ML-r²SCAN+rVV10 predicts that CaMoO₄ (001) on a CdZnTe₂ (112) [zincblende (110)] substrate has a dipole-induced potential shift at the interface of -0.37 eV.

ML-r²SCAN+rVV10 predicts that Nb₅Te₄ (100) on a hexagonal BN (0001) substrate, fit 2 has a dipole-induced potential shift at the interface of 0.29 eV.

ML-r²SCAN+rVV10 predicts that Cu₂SnTe₃ (010) on a LiB₃O₅ (100) substrate has a dipole-induced potential shift at the interface of 0.29 eV.

ML-r²SCAN+rVV10 predicts that I-4 ZnIn2Te4(100) on I-42m Cu2HgGeS4(110) has a dipole-induced potential shift at the interface of -0.27 eV.

ML-r²SCAN+rVV10 predicts that Ti (0001) on a MgSb₂O₆ (101) substrate has a dipole-induced potential shift at the interface of -0.38 eV.

ML-r²SCAN+rVV10 predicts that LaPt₂ (111) on a MgSb₂O₆ (001) substrate has a dipole-induced potential shift at the interface of -2.22 eV.

ML-r²SCAN+rVV10 gives MgSe (100) on a LiRhO₂ (10-14) substrate a dipole-induced potential shift at the interface of 0.11 eV.

ML-r²SCAN+rVV10 gives ZrS₂ (0001) on a PbF₄ (001) substrate a dipole-induced potential shift at the interface of -1.96 eV.

ML-r²SCAN+rVV10 predicts that NaInS₂ (10-14) on a Zn₂SnO₄ (001) [spinel (100)] substrate has a dipole-induced potential shift at the interface of -0.15 eV.

ML-r²SCAN+rVV10 predicts that R-3m Al4C3(0001) on P-3m1 Ba3MgNb2O9(0001) has a dipole-induced potential shift at the interface of 2.30 eV.

ML-r²SCAN+rVV10 predicts that BaCO₃ (001) on a trigonal SiO₂ (10-10) substrate has a dipole-induced potential shift at the interface of -3.94 eV.

ML-r²SCAN+rVV10 predicts that Al (100) on a B₆P (10-11) substrate has a dipole-induced potential shift at the interface of -1.04 eV.

ML-r²SCAN+rVV10 predicts that cubic ZrO₂ (111) on a Ba₂ZnN₂ (110) substrate has a dipole-induced potential shift at the interface of 1.28 eV.

ML-r²SCAN+rVV10 gives Fm-3m Pd(111) on Fdd2 Ag2O3(110) a dipole-induced potential shift at the interface of -1.11 eV.

ML-r²SCAN+rVV10 predicts that VRh₃ (110) on a monoclinic ZrO₂ (11-1) substrate has a dipole-induced potential shift at the interface of 0.09 eV.

ML-r²SCAN+rVV10 gives Pm-3m ScAl3(111) on Fm-3m LaN(100) a dipole-induced potential shift at the interface of 2.18 eV.

ML-r²SCAN+rVV10 predicts that Fm-3m TaC(100) on C2/c CaAl4O7(11-1) has a dipole-induced potential shift at the interface of 0.07 eV.

ML-r²SCAN+rVV10 gives InSe (0001) (P6₃/mmc) on a ScAl₃N₄ (010) [wurtzite (11-20)] substrate a dipole-induced potential shift at the interface of 0.03 eV.

ML-r²SCAN+rVV10 predicts that I-42d CdSnAs2(101) on C2/m BaBiO3(10-1) has a dipole-induced potential shift at the interface of 0.06 eV.

ML-r²SCAN+rVV10 predicts that Ag₃AsS₃ (11-20) on an In₆WO₁₂ (0001) substrate has a dipole-induced potential shift at the interface of 0.20 eV.

ML-r²SCAN+rVV10 gives CrSi₂ (10-10) on a Cu₂ZnGeS₄ (001) substrate a dipole-induced potential shift at the interface of -0.56 eV.

ML-r²SCAN+rVV10 gives IrO₂ (101) on a ZnAl₂O₄ (100) substrate, fit 2 a dipole-induced potential shift at the interface of -1.12 eV.

ML-r²SCAN+rVV10 gives P21/m HfTe3(001) on Pnma Sb2Se3(100) a dipole-induced potential shift at the interface of -0.03 eV.

ML-r²SCAN+rVV10 gives P42/mnm TaO2(100) on Fm-3m SrSe(100), fit 2 a dipole-induced potential shift at the interface of 1.42 eV.